Estimates for ideal, clean interfaces

Formula	Method	Remark	Result
R-3m LiPb(11-20) on P42/mnm FeGa3(101)	ML-estimated r²SCAN+rVV10	this method failed a lab check: work of separation	work per unit area to separate the interface into two free surfaces 1.5 J m⁻²
PbF2(110)–Ga(010) interface	ML-estimated r²SCAN+rVV10	this method failed a lab check: a work of adhesion's change between two substrates	reversible work per unit area to separate the interface into two free surfaces 0.55 J m⁻²
P63/mcm Nb5N6(0001) on Pm-3m ThRh3(111)	ML-estimated r²SCAN+rVV10	-	work per unit area to separate the interface into two free surfaces 2.73 J m⁻²
film of ScGe2(010) [Cmcm] on TiB(001) [Pnma]	ML-estimated r²SCAN+rVV10	-	work per unit area to separate the interface into two free surfaces 3.49 J m⁻²